Surrogate-model predictions

According to surrogate r²SCAN+rVV10, Ni₃N(0001) on top of Co₂MnSi(110) has an interfacial work of separation of 4.3 J m⁻². At the surrogate r²SCAN+rVV10 level, YH₂(111) on top of RuAs₂(001) (remark: this method failed a lab check: work of separation) shows an interfacial work of separation of 2.3 J m⁻². According to surrogate r²SCAN+rVV10, ZrN(100) on top of CdF₂(111) (remark: this method failed a lab check: work of separation) has an interfacial work of separation of 1.9 J m⁻². At the surrogate r²SCAN+rVV10 level, NbSe₃(001) on top of Sr₃GeO(001) (remark: this method failed a lab check: work of separation) shows an interfacial work of separation of 1.5 J m⁻². According to surrogate r²SCAN+rVV10, LaRu₂(110) on top of Hf₅Te₄(110) has an interfacial work of separation of 2.6 J m⁻². At the surrogate r²SCAN+rVV10 level, NbIr₃(110) on top of PrScO₃(100) (remark: this method failed a lab check: work of separation) shows an interfacial work of separation of 2.5 J m⁻². According to surrogate r²SCAN+rVV10, Ba(110) bonded to Nb-terminated NbB₂(0001) (remark: this method has passed no lab check, and failed one on pairs that react) has an interfacial work of separation of 1.8 J m⁻². According to surrogate r²SCAN+rVV10, CuAu₃(111) on top of SrNb₄O₆(001) has an interfacial work of separation of 1.5 J m⁻². At the surrogate r²SCAN+rVV10 level, ZrMo₂(110) on top of Li(110) shows an interfacial work of separation of 2.1 J m⁻². According to surrogate r²SCAN+rVV10, Ag₂BaSnSe₄(010) on top of CaZn₂P₂(0001) has an interfacial work of separation of 0.4 J m⁻². At the surrogate r²SCAN+rVV10 level, MgSc₂S₄(100) on top of Ca₂Ta₂O₇(100) shows an interfacial work of separation of 1.9 J m⁻². At the surrogate r²SCAN+rVV10 level, P42/mnm ZnF2(100) on P213 RuSi(100) shows an interfacial work of separation of 0.8 J m⁻². According to surrogate r²SCAN+rVV10, R-3m PtCoO2(01-12) on I4/mcm CoSn2(100) has an interfacial work of separation of 1.7 J m⁻². At the surrogate r²SCAN+rVV10 level, Ba₂HfS₄(001) on top of InF₃(101̄4) shows an interfacial work of separation of 1.3 J m⁻². According to surrogate r²SCAN+rVV10, Nb₅B₆(010) on top of CaTiO₃(100) (remark: this method failed a lab check: work of separation) has an interfacial work of separation of 2.7 J m⁻². At the surrogate r²SCAN+rVV10 level, TaN(101̄0) [P6̄2m] on top of LaScO₃(100) (remark: this method failed a lab check: work of separation) shows an interfacial work of separation of 2.3 J m⁻². At the surrogate r²SCAN+rVV10 level, BaZnO₂(101̄0) on top of MgF₂(110) shows an interfacial work of separation of 1.4 J m⁻². At the surrogate r²SCAN+rVV10 level, P6/mmm NbB2(11-20) on Pnma Cr3C(001) shows an interfacial work of separation of 5.9 J m⁻². According to surrogate r²SCAN+rVV10, Cmcm TaB(001) on P4/mmm MnPd(101) has an interfacial work of separation of 3.8 J m⁻². According to surrogate r²SCAN+rVV10, Fd-3m LuRh2(100) on P63/mmc TlInS2(10-10) (remark: this method failed a lab check: work of separation) has an interfacial work of separation of 2.1 J m⁻². At the surrogate r²SCAN+rVV10 level, NdMg₂(100) on top of AlSb(110) (remark: this method failed a lab check: work of separation) shows an interfacial work of separation of 1.6 J m⁻². At the surrogate r²SCAN+rVV10 level, I4/m Zr5Te4(100) on Pm-3m MgAg(100) shows an interfacial work of separation of 0.9 J m⁻². At the surrogate r²SCAN+rVV10 level, SrSn(001) on top of AlTi₄N₃(0001) shows an interfacial work of separation of 2.1 J m⁻². According to surrogate r²SCAN+rVV10, cubic C(111) on top of TaRuSb(110) has an interfacial work of separation of 4.3 J m⁻².